Predictions of a model fitted to DFT for real and hypothetical materials.

a hexagonal Dy(10-10) contact to tetragonal Ga<sub>2</sub>AsP(001) [zincblende (100)], coincidence cell 4 was studied in ML-r2SCAN+rVV10 with HSE06 band edges (remark: this method failed a lab check; 4f levels left out), where its electron injection barrier equals 0.94 eV.
amorphous (SiO<sub>2</sub>)<sub>0.653</sub>(SrO)<sub>0.311</sub>(Sc<sub>2</sub>O<sub>3</sub>)<sub>0.036</sub> was studied in ML-DFT (r2SCAN) (remark: a learned potential made the glass), where its ΔE<sub>f</sub> equals -3.12 eV atom⁻¹.
Within ML-DFT (r2SCAN), amorphous Ta37Si37La26 oxynitride with 8% N (remark: a learned potential made the glass) is found to have a ΔE<sub>f</sub> of -3.00 eV atom⁻¹.
Within ML-DFT (r2SCAN), a neutral vacant nitrogen site in Zr<sub>5</sub>C<sub>3</sub>N<sub>2</sub> (R-3m) (nitrogen chemical potential at its upper limit) is found to have a formation energy of 3.43 eV.